Estimates from a network trained on simulations for materials that may not exist:

With ML-r2SCAN+U, we obtain for orthorhombic KO6SbW (space group Ima2, #46) a bulk modulus B of 107 GPa.
With ML-r2SCAN meta-GGA, we obtain for tetragonal C5Lu4Ti2 (space group I4/mmm, #139) a shear modulus of elasticity of 99 GPa.
With ML-r2SCAN+rVV10 with HSE06 band edges, we obtain for Cu(001) on LaScO3(001) (orthorhombic perovskite structure) an electron Schottky barrier of 2.35 eV.
Calculations on the La2TiO5(001) (Pnma)/ZnAl2Se4(100) (I-4) interface with ML-r2SCAN+rVV10 with HSE06 band edges yield a barrier height for holes going from La2TiO5 to ZnAl2Se4 of 1.17 eV.
With ML-r2SCAN meta-GGA, we obtain for a (110) slab of tetragonal Al2CuIr (space group P4/mmm, #123) a WF of 4.86 eV.
With ML-r2SCAN meta-GGA, we obtain for a neutral vacant N site (Va_{N}) in triclinic N9Ta3Ti5 (space group P1, #1) (in the nitrogen-rich limit) a defect formation enthalpy ΔH_f of 2.58 eV.
With ML-r2SCAN+rVV10, we obtain for amorphous Al61La26Si7Ir6 oxide (remark: a learned potential made the glass) a formation energy relative to the pure elements of -3.28 eV atom⁻¹.
With ML-DFT (PBEsol), we obtain for cubic ErHfN2 (space group Fd-3m, #227) an electrical resistivity at 300 K of 11.2 μΩ-cm.
With ML-HSE06 hybrid DFT, we obtain for tetragonal Gd2MoO6 (space group I41/acd, #142) an ε_∞ of 4.06.
Calculations on rhombohedral Nb2O11Sr6 (space group R-3c, #167) with ML-HSE06 hybrid DFT yield an ε_∞ of 3.63.
With ML-r2SCAN+rVV10, we obtain for CaO2(001) (I4/mmm) with a LiBr(110) (Fm-3m) overlayer (remark: this method failed a lab check) an ideal work of separation (W_sep) of 0.38 J m-2.
With ML-DFT (PBEsol), we obtain for tetragonal BiGdSi (space group P4/nmm, #129) an electrical resistivity at 300 K of 30.8 μΩ-cm.
Calculations on a neutral Al vacancy in LiCuAl2S4 (space group I-42m) (Al-rich) with ML-r2SCAN meta-GGA yield a defect formation enthalpy ΔH_f of 4.81 eV.
With ML-r2SCAN meta-GGA, we obtain for In5Si2 (space group P21/m) a predicted bandgap energy of 0.00 eV.
Calculations on a vacant vanadium site (Va_{V}) in monoclinic AsRu2SbV2 (space group Pm, #6) with ML-DD-RSH-CAM (remark: further charges may be stable) yield a (0/-1) CTL above the VBM of 0.45 eV.
Calculations on a (012) slab of orthorhombic Ag2F4Sr (space group Pnma, #62) with ML-r2SCAN meta-GGA yield a surface formation energy of 0.48 J m-2.
With ML-HSE06 with spin–orbit coupling, we obtain for In0.8125Ga0.1875As/In0.9375Ga0.0625P on GaSb(110) (remark: this method failed a lab check) a barrier height for electrons going from In0.8125Ga0.1875As to In0.9375Ga0.0625P of 0.30 eV.
With ML-HSE06 with spin–orbit coupling, we obtain for the interface of AlxGa1−xP (x = 0.125) with Al0.9375Ga0.0625As0.3125P0.6875, pseudomorphic on GaAs(001) (remark: this method failed a lab check) a barrier height for electrons going from Al0.125Ga0.875P to Al0.9375Ga0.0625As0.3125P0.6875 of -0.18 eV.
With ML-r2SCAN+U, we obtain for triclinic CrO7VW (space group P-1, #2) (remark: without LO-TO splitting) a top zone-centre optical mode of 1033 cm⁻¹.
With ML-r2SCAN+U, we obtain for trigonal FeMg6MoO8 (space group P-3, #147) a bulk modulus B of 168 GPa.
Calculations on wurtz-stannite Ag2CdS4Si with ML-r2SCAN meta-GGA yield a predicted bandgap energy of 1.51 eV.
Calculations on triclinic B2Ca3H8IP (space group P-1, #2) with ML-r2SCAN meta-GGA yield a ΔH_f of -0.70 eV atom⁻¹.
Calculations on monoclinic AgAsS3Zn (space group Cc, #9) with ML-r2SCAN meta-GGA yield an ε_∞ of 7.25.
Calculations on Zr3Cu4Si2 on top of α-Ga2O3(0001) with ML-r2SCAN meta-GGA yield an interfacial energy γ of -3.09 J m-2.
Calculations on monoclinic F4HNP2 (space group P21/c, #14) with ML-HSE06 hybrid DFT yield a predicted bandgap energy of 6.03 eV.
Calculations on tetragonal Ag2Te24Ti2V6Zr3 (space group I-4m2, #119) with ML-r2SCAN+D4 yield a shear modulus of elasticity of 15.8 GPa.
Calculations on bilayer AsI3 with ML-r2SCAN+rVV10 (remark: this method failed a lab check) yield a work of adhesion (W_ad) of 0.209 J m-2.
Calculations on YLa2ZrO (space group P4/mmm) with ML-r2SCAN+rVV10 yield a Drude plasma energy ħΩ_p of 3.32 eV.
With ML-r2SCAN meta-GGA, we obtain for a-La0.48Ca0.41Zr0.11O1.35 (remark: a learned potential made the glass) an ε(0) of 21.2.
With ML-r2SCAN+rVV10 with HSE06 band edges, we obtain for Fddd TiGe2(111) on P4/nmm ThOTe(001) (remark: this method failed a lab check) an electron Schottky barrier of -0.14 eV.
With ML-r2SCAN+rVV10, we obtain for a-AlSiOxNy (Al:Si = 72:28, O:N = 52:48) (remark: a learned potential made the glass) a density (d) of 3.05 g/cc.
Calculations on tetragonal As16Be8HfSn7 (space group I-4, #82) with ML-r2SCAN meta-GGA yield a shear modulus of elasticity of 42.5 GPa.